| Compound | Space group | System | Functional | Remark | IP [eV] |
|---|---|---|---|---|---|
| orthorhombic Nd3AlO6 | Cmc21 | (110)-oriented surface | ML-r2SCAN meta-GGA | 4f levels left out | 5.0 |
| monoclinic NaPaBr6 | C2/m | (001)-oriented surface | ML-r2SCAN+rVV10 | - | 7.4 |
| monoclinic Cu3MgGaSnO6 | C2 | (100)-oriented surface | ML-r2SCAN meta-GGA | - | 4.9 |
| UTe7O24 | R-3 | (0001) surface | ML-r2SCAN meta-GGA | - | 7.6 |
| monoclinic NaTlIn2Te3 | C2/m | (10-1)-oriented surface | ML-r2SCAN+rVV10 | - | 4.6 |
| orthorhombic K2ZnBSe3Br | Pmn21 | (120)-oriented surface | ML-r2SCAN meta-GGA | - | 4.9 |
| orthorhombic MnMg(OH)3 | Imm2 | (011)-oriented surface | ML-r2SCAN+U+rVV10 | - | 4.5 |
| monoclinic cadmium pyroarsenate (Cd2As2O7) | C2/m | (110)-oriented surface | ML-r2SCAN meta-GGA | - | 7.4 |
| orthorhombic ZnScInS4 | Imma | (121)-oriented surface | ML-r2SCAN meta-GGA | - | 6.1 |
| monoclinic NaCaAlN2 | P21/c | (010)-oriented surface | ML-r2SCAN meta-GGA | - | 2.6 |
| HfGeO4 | Cmmm | (010) surface | ML-r2SCAN meta-GGA | - | 7.8 |
| orthorhombic Cs2BaNb2O7 | Fmm2 | (100)-oriented surface | ML-r2SCAN meta-GGA | - | 3.0 |
| CoCdPo2 | Pnma | (100) surface | ML-r2SCAN+rVV10 | - | 4.7 |
| orthorhombic YCoMnO5 | Pbam | (101)-oriented surface | ML-r2SCAN+U+rVV10 | - | 5.6 |
| trigonal Hf2N2S | P-3m1 | (10-11)-oriented surface | ML-r2SCAN meta-GGA | - | 5.5 |
| monoclinic CsUBr5 | C2/c | (22-1)-oriented surface | ML-r2SCAN+rVV10 | - | 5.9 |
| orthorhombic lithium oxide (Li2O) | Pnma | (001)-oriented surface | ML-r2SCAN meta-GGA | - | 3.8 |
| tetragonal beryllium silicon nitride (BeSiN2) | I-4m2 | (111)-oriented surface | ML-r2SCAN meta-GGA | - | 5.7 |
| LaZnAsTe | P-3m1 | (0001) surface | ML-r2SCAN+rVV10 | - | 6.0 |
| monoclinic C5H12ClNO | P21/c | (010)-oriented surface | ML-r2SCAN+rVV10 | - | 6.3 |
| orthorhombic ScInS3 | Cmc21 | (010)-oriented surface | ML-r2SCAN+rVV10 | - | 6.8 |
| triclinic K8FeSb7S16 | P-1 | (101)-oriented surface | ML-r2SCAN+rVV10 | - | 4.5 |
| monoclinic La2TiNbSe3N3 | P21 | (100)-oriented surface | ML-r2SCAN meta-GGA | - | 5.7 |
| orthorhombic dibismuth trimolybdenum dodecaoxide (Bi2Mo3O12) | Pbcn | (210)-oriented surface | ML-r2SCAN meta-GGA | - | 7.7 |
| monoclinic Na4Pt3TiO8 | C2/m | (001)-oriented surface | ML-r2SCAN meta-GGA | - | 1.9 |
| monoclinic NaTlBaO3 | Cc | (110)-oriented surface | ML-r2SCAN meta-GGA | - | 4.2 |
| Bi2W3O12 | P21 | (100) surface | ML-r2SCAN meta-GGA | - | 7.9 |
| orthorhombic Lu2ZrSe5 | Pnma | (001)-oriented surface | ML-r2SCAN meta-GGA | - | 6.2 |
| YAgTh2Te6 | C2/m | (010) surface | ML-r2SCAN+rVV10 | - | 5.4 |
| monoclinic NiMgSi2O6 | C2/m | (11-1)-oriented surface | ML-r2SCAN meta-GGA | - | 6.7 |
| orthorhombic LaMgTiN3 | Pnma | (100)-oriented surface | ML-r2SCAN meta-GGA | - | 3.8 |
| triclinic FrRbP2H4O8 | P-1 | (211)-oriented surface | ML-r2SCAN meta-GGA | - | 6.6 |